Estimates for ideal, clean interfaces

Within ML-predicted r2SCAN+rVV10, a R-3m Y2C (0001)/P42/mnm IrO2 (110) stack is found to have a work of separation of 5.26 J m⁻².